Surrogate-model predictions

polar orthorhombic HfO2, nearest-neighbour pair of the Li_Hf substitutional defect and the O interstitial
functional: ML-estimated HSE06
stabilization energy of the pair in Li_Hf(0) + O_i(+1) → Li_Hf–O_i(+1): 2.19 eV